Estimates, from a fitted model

# ML-estimated band gap [electronvolts]; ML-estimated enthalpy of formation [eV/atom]
gallium bismuth oxide Ga1.8Bi0.2O3: 4.15 -2.11
K2CuAl3Se6 (C2/c): 2.55 -1.20
LaCrO2.71N0.29: 2.12 -2.96
tin manganese oxide Sn0.99Mn0.01O2: 3.75 -1.99
Sr3Re0.04Sb0.96N0.92O0.06: 1.10 -1.13
Sn2SbS1.7Se0.3I3: 1.57 -0.40
Ga3AgTe5: 1.19 -0.40
TbTeBr: 1.97 -1.82